Zr2TaIr3 (Imma) by ML-DFT (r2SCAN) → ω$_{p}$ 4.24 eV
MnScTiO$_{5}$ (P4mm, No. 99) by ML-r²SCAN+U → ΔH$_{f}$ -3.02 eV per atom
Na2ErWO4(PO4) (Ibca) by ML-DFT (r2SCAN) → hole eff. mass 14.0 m0
interface of In$_{x}$Ga$_{1-x}$As (x = 0.3125) with InAs$_{1-x}$Sb$_{x}$ (x = 0.125), strained to GaAs (001) by ML-HSE06 with spin–orbit coupling (remark: this method failed a lab check) → barrier height for holes going from In$_{0.3125}$Ga$_{0.6875}$As to InAs$_{0.875}$Sb$_{0.125}$ -0.42 eV
Hf2RhAu6 (C2/m), neutral Au vacancy, Au-rich by ML-DFT (r2SCAN) → formation energy E$_{f}$ 0.84 eV
amorphous Sn72Se28 oxide by ML-r²SCAN+rVV10 (remark: a learned potential made the glass) → material density 5.80 g/cm^3
amorphous As$_{17}$Ga$_{11}$Ge$_{9}$S$_{30}$Se$_{33}$ by an ML model of a learned potential → mass density ρ$_{m}$ 3.71 g/cm^3
pseudo-hollandite TlCr$_{5}$Se$_{8}$, migration of the Cr interstitial, ion charge: 1, path: the easiest by ML-HSE06 on a learned potential's paths → migration barrier 1.11 eV